Machine-learning estimates for materials that may not exist (not first-principles results).

ML-r2SCAN meta-GGA predicts that SiO2–Al2O3–MgO glass (60.8 mol% SiO2, 26.6 mol% Al2O3, 12.7 mol% MgO) (remark: a learned potential made the glass) has a formation energy E_f of -2.99 eV per atom. ML-r2SCAN+rVV10 gives monoclinic As2 Ba1 Bi1 La2 Na3 (P2_1) a hole effective mass of 1.23 m_0. ML-r2SCAN+rVV10 predicts that GeO2(10-10) [P3_121] on top of CuPN2(100) [I-42d] (remark: this method failed a lab check) has an ideal work of separation (W_sep) of 2.43 J m⁻². ML-DFT (PBEsol) gives tetragonal Ge6 La3 Pd2 Ru4 (I4/mmm) a ΔH_f of -0.76 eV per atom. ML-r2SCAN+rVV10 predicts that Ag89Te11 glass (remark: a learned potential made the glass) has a density of 8.59 g/cm³. ML-r2SCAN+rVV10 gives the CuPd(110)–Ti5Si3(10−10) interface (remark: this method failed a lab check) a separation work of 4.05 J m⁻². ML-r2SCAN+rVV10 predicts that Rh(110) [Fm-3m] on top of Ti3InN(111) [Pm-3m] (remark: this method failed a lab check) has an ideal work of separation (W_sep) of 5.46 J m⁻². ML-r2SCAN meta-GGA gives BaB2Se6 (Cmce) a modulus of rigidity of 12.2 GPa. ML-r2SCAN+rVV10 gives orthorhombic Mg3 Rb2 Te4 (Ibam) a hole effective mass of 1.19 m_0. ML-r2SCAN meta-GGA gives rhombohedral O3 Pt1 Sr1 (R-3) a static dielectric constant ε_0 of 11.3. ML-r2SCAN meta-GGA gives the (001) facet of tetragonal Cs2 H6 K1 Y1 (P4/mmm) a specific surface energy of 0.19 J m⁻². ML-r2SCAN meta-GGA predicts that cubic Cd1 F8 Rb6 (Fm-3m) (remark: without LO-TO splitting) has an ω_max(Γ) of 329 cm^-1. ML-r2SCAN meta-GGA predicts that cubic C2 Sc3 Y1 (P4_332) has a ΔH_f of -0.50 eV per atom. ML-r2SCAN meta-GGA gives Ba3In2As6P2 (R32) a static dielectric constant ε_0 of 17.4. ML-r2SCAN with hybrid band edges gives the amorphous Hf0.9Lu0.1O1.95/ML WSe2 heterojunction (remark: a learned potential made the glass; this method failed a lab check) a conduction band offset (CBO, barrier for electrons) of 1.63 eV. ML-r2SCAN meta-GGA gives neutral Vac_Ga in orthorhombic Au3 Ba1 Ga2 (Cmcm) (in the gallium-rich limit) an E_form of 1.00 eV. an ML model of the study of adsorption in HSE06+D4 (starting from r2SCAN's structures) predicts that the (001) facet of tetragonal Ag1 Zr2 (I4/mmm) has a HSE06-D4 adsorption energy of NH3 of -1.09 eV. ML-r2SCAN meta-GGA gives orthorhombic Ag1 Hf3 N1 (Cmcm) a bulk modulus B_0 of 162 GPa. ML-r2SCAN meta-GGA gives orthorhombic Ge1 O6 Sb1 Sr2 (Aea2) a bulk modulus B_0 of 128 GPa. ML-r2SCAN meta-GGA predicts that the (011) surface of MgAs2Ba2 (Pnnm) has a specific surface energy of 0.56 J m⁻². ML-HSE06 on a learned potential's paths predicts that Ba migration by the vacancy mechanism in Ba5Nb4O15 (P-3c1) (charge: 2, path: the easiest) has an activation barrier for hopping of 0.84 eV. ML-r2SCAN meta-GGA gives orthorhombic Al2 Hf2 Ir3 Li1 P1 Pt1 Ru2 (Imm2) a modulus of rigidity of 112 GPa. ML-r2SCAN+rVV10 gives W(110) on ZnO(10−10) (wurtzite structure) (remark: this method failed a lab check) a separation work of 2.40 J m⁻². ML-r2SCAN meta-GGA gives the (310) facet of monoclinic H1 O5 Sc3 (Cc) a specific surface energy of 1.10 J m⁻².